Surrogate-model predictions

4H-SiC (P63mc), Al on Si's site next to Te on Si's site by ML-estimated HSE -> pair binding energy for Al_Si⁻¹ + Te_Si⁰ → (Al_Si-Te_Si)⁻¹ (positive means attraction) 0.16 eV
HfZrO4 (Pc), Zn on Hf's site next to a vacancy of O, an ordered alloy by estimated HSE -> pair binding energy for Zn_Hf⁰ + V_O⁺² → (Zn_Hf-V_O)⁺² (positive means attraction) 1.38 eV
zinc-blende boron nitride, sodium–tungsten defect pair (Na_i–W_B) by surrogate HSE (remark: shallow levels aren't counted) -> acceptor level (0/−1) above Ev 5.44 eV
Y3Al5O12 (Ia-3d), Mo migration by the interstitial mechanism, garnet, charge +2 by estimated r²SCAN -> migration barrier 1.23 eV
tetragonal SrTiO3 (I4/mcm), Zr on Sr's site next to interstitial Li by estimated HSE -> pair binding energy for Zr_Sr⁺¹ + Li_i⁺¹ → (Zr_Sr-Li_i)⁺² (positive means attraction) 0.06 eV
monoclinic hafnium oxide, titanium–manganese defect pair (Ti_Hf–Mn_Hf) by ML-HSE (remark: shallow levels aren't counted) -> acceptor level (0/−1) below Ec 3.86 eV
zinc-blende SiGe, sodium–vacancy defect pair (Na_i–V_Ge), atomically ordered alloy by estimated HSE -> pair binding energy for Fermi level at the conduction band minimum (positive means attraction) 1.76 eV
anatase (titanium dioxide), copper–yttrium defect pair (Cu_i–Y_Ti) by ML-HSE -> pair binding energy for Y_Ti⁻¹ + Cu_i⁺² → (Y_Ti-Cu_i)⁺¹ (positive means attraction) 0.2 eV
zinc-blende cadmium telluride, iron–sodium defect pair (Fe_i–Na_Cd) by surrogate HSE (remark: shallow levels aren't counted) -> acceptor level (0/−1) above Ev 1.33 eV
2H-tungsten disulfide, cadmium–aluminum defect pair (Cd_W–Al_W) by ML-HSE -> pair binding energy for neutral defects (positive means attraction) 0.67 eV
rutile germanium dioxide, indium diffusing interstitially, 3+ charge state by ML-predicted HSE -> migration barrier 0.68 eV
InGaZnO4 (P2/m), Re on In's site next to Se on O's site, an ordered alloy by ML-HSE (remark: shallow levels aren't counted) -> double donor level (+2/+1) above Ev 2.04 eV
zircon-type hafnium silicate, molybdenum–germanium defect pair (Mo_Hf–Ge_Si) by ML-HSE -> pair binding energy for Ge_Si⁰ + Mo_Hf⁺² → (Ge_Si-Mo_Hf)⁺² (positive means attraction) 0.07 eV
α-alumina, aluminum–phosphorus defect pair (Al_i–P_O) by surrogate HSE (remark: shallow levels aren't counted) -> transition level (+8/+6) above Ev 0.05 eV
α-gallium nitride, nitrogen–carbon defect pair (N_i–C_N) by estimated HSE (remark: shallow levels aren't counted) -> transition level (+4/+3) above Ev 0.33 eV
tetragonal zirconia, lanthanum diffusing interstitially, 3+ charge state by ML-estimated r²SCAN -> migration barrier 2.27 eV